Machine-learning estimates, not calculations

rutile SnO2, C in place of one O atom paired with a Ca_Sn substitution | ML-estimated HSE06 | binding energy in the neutral charge state 5.76 eV